Within ML-r2SCAN, Ir2Sr3 intermetallic [No. 15] is found to have a solar absorptivity of the opaque material of 55.5 %.
SrPt3As [I4mm] was studied in ML-r2SCAN, where its solar absorptivity of the opaque material equals 44.1 %.
Within ML-r2SCAN, Hf9Zr6Sc5C20 [R32] is found to have a solar absorptivity of the opaque material of 52.9 %.
BaMg2Ag2Ga2 intermetallic [No. 166] was studied in ML-r2SCAN, where its solar absorptivity of the opaque material equals 39.0 %.
Within ML-r2SCAN, Y2Mn2Ga2C [C2/m] is found to have a solar absorptivity of the opaque material of 49.1 %.
La12P6As [No. 204] was studied in ML-r2SCAN, where its solar absorptivity of the opaque material equals 54.9 %.
CrNiPd6 intermetallic [No. 123] was studied in ML-r2SCAN, where its solar absorptivity of the opaque material equals 28.5 %.
Within ML-r2SCAN, Ir2PtAu intermetallic [No. 123] is found to have a solar absorptivity of the opaque material of 21.3 %.